K<sub>2</sub>LiBAs<sub>2</sub> (201) in Cmce by ML-r2SCAN+rVV10 -> IP 3.44 eV